Estimated by a model fitted to DFT

Crystal & System & Theory & Result \\
\hline
monoclinic HfO2 & Lu_Hf-N_i complex & surrogate HSE06 & binding energy evaluated at the conduction band's bottom -0.39 eV \\
rock-salt MgO & Nb on Mg's site next to a vacancy of Mg & estimated HSE06 & binding energy for Nb_Mg(0) + v_Mg(-2) → Nb_Mg–v_Mg(-2) 0.29 eV \\